tetragonal protactinium indium copper sulfide (PaInCu$_2$S$_5$) (#88); ML-r2SCAN meta-GGA; high-frequency dielectric constant ε$_∞$ (r2SCAN): 10.5
a-Ni$_{61}$Fe$_{24}$Si$_5$P$_{10}$; ML-r2SCAN meta-GGA (remark: a learned potential made the glass); formation energy E$_f$: -0.15 eV atom⁻¹
non-crystalline As$_{54}$Te$_{28}$Se$_{18}$; ML-r2SCAN+D3 (remark: a learned potential made the glass); energy of formation: 0.09 eV atom⁻¹
BaLa4Tc4FeO13 (P4/m); ML-r2SCAN meta-GGA; bulk modulus K: 175 GPa
triclinic Ba$_2$Sr$_4$Ga$_3$As$_4$Rh$_2$ (#1); ML-r2SCAN+rVV10; bulk modulus K: 49.3 GPa
orthorhombic Li$_3$AtCl$_2$ (#44); ML-r2SCAN, averaged at 300 K, over all directions; avg. m$_h$*: 1.26 m₀
monoclinic Sr$_{12}$Hf$_5$GeO$_{24}$ (#10), (001) surface; ML-r2SCAN meta-GGA; surface energy: 0.85 J/m2
rhombohedral aluminum germanide (Al$_6$Ge) (#148), (01-12) surface; ML-RPBE; OH adsorption energy (RPBE): -0.89 eV
hexagonal Mg$_2$Zn$_3$Ga intermetallic (#194), (10-10) surface; ML-BEEF-vdW, on RPBE's structures; ΔE$_{ads}$ of H* (DFT, BEEF-vdW): 0.06 eV
non-crystalline 28.3B$_2$O$_3$·27.4Al$_2$O$_3$·21.2Lu$_2$O$_3$·23TiO$_2$; ML-r2SCAN with HSE06's shift (remark: a learned potential made the glass; this method failed a lab check); estimated Tauc optical gap: 4.42 eV
tetragonal MoO$_2$(100)/SiO$_2$(001) (I-42d) junction; ML-r2SCAN+rVV10 (remark: this method failed a lab check); work of separation: 2.25 J/m2
hexagonal La$_4$YSn$_3$ intermetallic (#189); ML-r2SCAN meta-GGA; intrinsic resistivity at 300 K: 148 μΩ cm
non-crystalline Ge$_{0.76}$Y$_{0.2}$Al$_{0.04}$O$_{1.663}$N$_{0.145}$; an ML model of a learned potential; density ρ: 3.96 g/cm3
tetragonal zinc gold silicide (ZnAu$_2$Si$_2$) (#139); ML-r2SCAN meta-GGA; average linear thermal expansivity at T = 300 K: 16.3 ppm/K
trigonal Y$_2$Te$_2$GeSi (#156); ML-r2SCAN meta-GGA; bulk modulus K: 44.2 GPa
rhombohedral Sb (#166), Mo as a dilute alloying solute; ML-r2SCAN+rVV10; E$_{sol}$ relative to the pure solute element: 2.26 eV
monoclinic sodium chromium molybdenum oxide (Na$_2$CrMoO$_4$) (#10), (011) surface; ML-r2SCAN meta-GGA; surface energy: 1.25 J/m2
amorphous Al45Hf40Nb15 oxide; ML-r2SCAN meta-GGA (remark: a learned potential made the glass); zero-frequency dielectric constant: 15.1
In$_{0.75}$Ga$_{0.25}$As$_{0.9375}$P$_{0.0625}$/In$_{0.0625}$Ga$_{0.9375}$Sb heterojunction (substrate: GaSb(110)); ML-HSE06 + spin-orbit coupling (remark: this method failed a lab check); electron barrier from In$_{0.75}$Ga$_{0.25}$As$_{0.9375}$P$_{0.0625}$ into In$_{0.0625}$Ga$_{0.9375}$Sb: 0.95 eV
non-crystalline 61Ta$_2$O$_5$·27Al$_2$O$_3$·12La$_2$O$_3$; ML-HSE06 hybrid DFT (remark: a learned potential made the glass); estimated electronic gap counting tail states: 4.89 eV
TiAl (110) deposited on LaCrO₃ (100); ML-r2SCAN+rVV10 with HSE06 band edges (remark: this method failed a lab check); E$_c$ − E$_F$ at the interface: 1.53 eV
V2SC (Cmcm); ML-r2SCAN meta-GGA; plasma energy: 2.87 eV
non-crystalline 73.9Ta$_2$O$_5$·22.6TiO$_2$·3.5SiO$_2$; ML-r2SCAN meta-GGA (remark: a learned potential made the glass); zero-frequency dielectric constant: 19.6
orthorhombic Hf$_6$RuSn$_2$ intermetallic (#42); ML-r2SCAN meta-GGA; plasma energy: 3.02 eV
non-crystalline Ba$_{51}$N$_{49}$ (mass density 2.426 g cm⁻³); ML-r2SCAN+rVV10 (remark: a learned potential made the glass); formation energy E$_f$: -0.73 eV atom⁻¹
orthorhombic Hg$_2$AsCl (#51); ML-r2SCAN+rVV10; electron band mass: 0.133 m₀
orthorhombic copper tin oxide (Cu$_2$SnO$_5$) (#63), (041) surface; ML-r2SCAN meta-GGA; ionization potential: 6.54 eV
AgAlGeSe4 (I-4); ML-r2SCAN meta-GGA; high-frequency dielectric constant ε$_∞$ (r2SCAN): 6.84
Ra4Sn3O10 (I4/mmm); ML-r2SCAN meta-GGA; average linear thermal expansivity at T = 300 K: 9.4 ppm/K
cubic Ca$_4$TeS$_3$ (#221); ML-HSE06 hybrid DFT; estimated band-gap energy: 2.57 eV
orthorhombic molybdenum hafnium telluride (MoHf$_4$Te$_6$) (#63); ML-r2SCAN meta-GGA; E$_f$: -0.71 eV atom⁻¹
ordered Ba₀.₅Ca₀.₅GdYO₄ (Pnma); ML-DD-r2SCANH with spin-orbit coupling; estimated band-gap energy: 5.96 eV